Estimates for ideal, clean interfaces

* ZrRu(100) (Pm-3m) deposited on Ca3WO6(010) (P2_1/c): estimated r2SCAN+rVV10 (remark: this method failed a lab check: work of separation) W_sep 2.7 J m⁻²
* LaRh2(111) (Fd-3m) deposited on Ti5Se4(100) (I4/m): estimated r2SCAN+rVV10 W_sep 1.8 J m⁻²
* Rh2P(100) (Fm-3m) deposited on YSe(100) (Fm-3m): estimated r2SCAN+rVV10 W_sep 3 J m⁻²
* P63/mmc Ti2GaC(0001) on Pm-3m ZrRu(110): estimated r2SCAN+rVV10 W_sep 4.5 J m⁻²
* Ti2InN(0001) (P6_3/mmc) deposited on CuGaTe2(103) (I-42d): estimated r2SCAN+rVV10 (remark: this method failed a lab check: work of separation) W_sep 2.8 J m⁻²
* TiTe2(0001) (P-3m1) deposited on Ti3Ge(110) (I-4): estimated r2SCAN+rVV10 W_sep 1.4 J m⁻²
* LaNi2(100) (Fd-3m) deposited on TiC(100) (Fm-3m): estimated r2SCAN+rVV10 W_sep 2.6 J m⁻²
* Ir2P(100) (Fm-3m) deposited on YSi2(101) (I4_1/amd): estimated r2SCAN+rVV10 W_sep 5.2 J m⁻²
* DyH2(110) (Fm-3m) deposited on NdS2(100) (P2_1/c): estimated r2SCAN+rVV10 (remark: this method failed a lab check: work of separation) W_sep 1.2 J m⁻²
* Cs(110) (Im-3m) deposited on LiI(100) (Fm-3m): estimated r2SCAN+rVV10 (remark: this method failed a lab check: work of separation) W_sep 0.4 J m⁻²
* LaPd3(111) (Pm-3m) deposited on BaHCl(001) (P4/nmm): estimated r2SCAN+rVV10 (remark: this method failed a lab check: work of separation) W_sep 0.6 J m⁻²
* Fm-3m Ca(100) on P21/c Ba2TiO4(001): estimated r2SCAN+rVV10 (remark: this method failed a lab check: work of separation) W_sep 0.9 J m⁻²